Surrogate-model predictions

crystalline InGaZnO4, with Ga and Zn ordered in rows, single Al atom replacing Zn next to Na substituting for Zn by surrogate HSE06 -> binding energy evaluated at mid-gap 0.46 eV
wurtzite ZnO (P63mc), Ba on Zn's site next to P on Zn's site by ML-estimated HSE06 -> association energy for Ba_Zn(0) + P_Zn(+3) → Ba_Zn–P_Zn(+3) 0.34 eV
anatase TiO2 (I41/amd), Sn-on-Ti substitution adjacent to As at a site normally held by O by estimated HSE06 -> binding energy with the Fermi level at the host's own trapped hole's level 0.07 eV
4H-SiC, single O atom replacing C next to a single N atom replacing Si by ML-predicted HSE06 -> binding energy with the Fermi level at the valence band's top -0.16 eV
monoclinic HfO2, Be at a Hf site next to W on the Hf site by ML-estimated HSE06 -> neutral complex dissociation energy 4.89 eV
ZrSiO4 (I41/amd), Ca atom occupying a Si site next to substitutional Te on the O sublattice by ML-predicted HSE06 -> binding energy (positive if they attract) (Fermi level at the valence band's top) 3.34 eV
wurtzite AlN, Sc in place of one Al atom paired with interstitial Co by ML-predicted HSE06 -> binding energy of the complex formed via Sc_Al(0) + Co_i(+3) → Sc_Al–Co_i(+3) 0.15 eV
silicon, interstitial Cu next to interstitial K by surrogate HSE06 -> binding energy for Cu_i(0) + K_i(+1) → Cu_i–K_i(+1) 0.19 eV
monoclinic ZrO2, B_Zr substitution paired with a Ta atom occupying a Zr site by ML-HSE06 -> binding energy (positive if they attract) (between neutral defects) 3.96 eV
α-quartz SiO2 (P3221), C replacing an O atom paired with a Si vacancy by estimated HSE06 -> charge-neutral pair binding energy 6.77 eV
CuAu-type InGaAs2, substitutional Li on the In site and a single Mg atom replacing In on neighbouring sites, an ordered alloy by surrogate HSE06 -> binding energy (positive if they attract) (Fermi level at the conduction band's bottom) -0.61 eV
rutile SnO2, 1NN complex of substitutional Hf on the Sn site with C substituting for O by ML-HSE06 -> binding energy associated with C_O(+6) + Hf_Sn(0) → C_O–Hf_Sn(+6) 0.47 eV
HfZrO4 (Pc), interstitial N as a nearest neighbour of Mn substituting for Zr, an ordered alloy by estimated HSE06 -> binding energy (positive if they attract) (Mn_Zr(-2) + N_i(-1) → Mn_Zr–N_i(-3)) -0.03 eV
cubic AlAs, nearest-neighbour configuration of substitutional Cl on the As site and a single H interstitial by ML-predicted HSE06 -> binding energy (positive if they attract) (between neutral defects) 2.1 eV
diamond-cubic Ge (Fd-3m), chlorine in place of one germanium atom beside carbon substituting for germanium by ML-predicted HSE06 -> charge-neutral pair binding energy 0.91 eV
β-Ga2O3 (C2/m), Ca in place of one Ga atom paired with a Te_O substitution by estimated HSE06 -> binding energy of the complex formed via Ca_Ga(-1) + Te_O(+2) → Ca_Ga–Te_O(+1) 1.26 eV
h-BN (P63/mmc), Br on N's site next to Ta on B's site by ML-HSE06 -> binding energy of the pair in charge state +3 -0.5 eV
α-Al2O3 (R-3c), interstitial chlorine beside substitutional phosphorus on the aluminum sublattice by estimated HSE06 -> reaction energy gain for P_Al(+2) + Cl_i(-1) → P_Al–Cl_i(+1) 2.03 eV
A-La2O3, nearest-neighbor pair of a silicon atom occupying a lanthanum site and a molybdenum atom occupying a lanthanum site by surrogate HSE06 -> fixed-charge binding energy (q = -2) 0.68 eV
diamond, Si on the C sublattice in the first coordination shell of a single Cl atom replacing C by surrogate HSE06 -> binding energy (positive if they attract) (Cl_C(+3) + Si_C(0) → Cl_C–Si_C(+3)) 0.05 eV
zinc-blende GaAs (F-43m), nearest-neighbor pair of substitutional Sr on the Ga sublattice and Re on the Ga site by estimated HSE06 -> pair binding energy for a Fermi level at the valence band's top 0.58 eV
alpha-GaN, Sc on Ga's site next to Y on Ga's site by surrogate HSE06 -> association energy for Sc_Ga(0) + Y_Ga(0) → Sc_Ga–Y_Ga(0) 0 eV
bixbyite In2O3 (Ia-3), complex of Sc substituting for In and a Cu interstitial by ML-estimated HSE06 -> binding energy (positive if they attract) (Sc_In(+1) + Cu_i(+2) → Sc_In–Cu_i(+3)) 0.21 eV
CaF2 (Fm-3m), vacancy left by a missing Ca atom as a nearest neighbour of the Y_Ca substitutional defect by surrogate HSE06 -> binding energy for E_F pinned at the conduction band's bottom -0.37 eV